ML-r²SCAN predicts that monoclinic V2W6Al (C2/m, #12) has an interband imaginary permittivity ε″ at 0.75 eV of 66.
ML-r²SCAN gives tetragonal Nb5PdAu4 (P4/mmm, #123) an interband imaginary permittivity ε″ at 0.75 eV of 49.7.